Machine-learning estimates, not calculations

R-3m SrSn2As2(0001) on P3121 Se(10-10) was studied in ML-estimated r²SCAN+rVV10 (remark: this method failed a lab check: work of separation), where its interface separation energy equals 0.33 J m⁻². Within ML-estimated r²SCAN+rVV10, B-ended MgB2(10−14) covered by CuPd(110) (remark: this method has passed no lab check, and failed one on pairs that react) is found to have a work of interfacial separation per unit area of 2.94 J m⁻². PdSi(111) covered by Ag(001) was studied in ML-estimated r²SCAN+rVV10 (remark: this method has passed no lab check, and failed one on pairs that react), where its work of interfacial separation per unit area equals 2.05 J m⁻². Within ML-estimated r²SCAN+rVV10, P-3m1 Ta2C(0001) on P42/mnm IrO2(100) is found to have an interface separation energy of 5.64 J m⁻².